Surrogate-model predictions

ML-estimated HSE06 predicts that the nearest-neighbour pair of W on the Hf sublattice and Re at a site normally held by Hf in polar orthorhombic HfO2 (remark: shallow levels aren't counted) has a transition level above valence band (+1/0) of 3.86 eV.